A fitted model's guesses for materials that may not exist (not simulated directly).

Cmcm YGe3(001) on F-43m GaP(111)B, fit 2; ML-r²SCAN+rVV10 (remark: this method failed a lab check); work of separation: 1.58 J/m2
GeSb2Te4(0001) [R-3m] with a Li2O(111) [Fm-3m] overlayer; ML-r²SCAN+rVV10 (remark: this method failed a lab check); work of separation: 0.27 J/m2